{"compound": "a-SiO2/(Ga,Pr)O_x/a-HfO2 (Ga:Pr = 75:25 in the interlayer)", "method": "ML-r²SCAN", "remark": "a learned potential made the glass; this method failed a lab check; the HfO2 is largely crystalline", "threshold shift [V]": -0.135}
{"compound": "MgScReN4", "space_group": "Imma", "system": "at 300 K", "method": "ML-r²SCAN", "isotopically pure lattice thermal conductivity [W/(m K)]": 17.4}
{"compound": "Mo4SeSn9", "space_group": "P6_3/mmc, no. 194", "system": "diffusion of interstitial Se, path: the easiest", "method": "ML-r2SCAN on a learned potential's paths", "migration barrier [eV]": 0.85}
{"compound": "Hf4Mn3Rh", "space_group": "C2", "method": "ML-optB86b-vdW", "energy of formation [eV/atom]": -0.30}
{"compound": "Ca4SGe3", "space_group": "I4/mcm", "system": "(001) surface", "method": "ML-PBEsol", "work function [eV]": 3.40}
{"compound": "L12 ScRh3(111) deposited on orthorhombic magnesium heptaboride (011)", "method": "ML-r2SCAN+rVV10", "remark": "this method failed a lab check", "work of separation [J/m²]": 4.00}
{"compound": "Fm-3m Pt(111) on Pnma BaCl2(001)", "method": "ML-r2SCAN+rVV10 with HSE06 band edges", "remark": "this method failed a lab check", "electron barrier [eV]": 3.33}
{"compound": "beta-wolfram", "system": "dilute solid solution of yttrium", "method": "ML-r²SCAN", "heat of solution from its element [eV]": 2.91}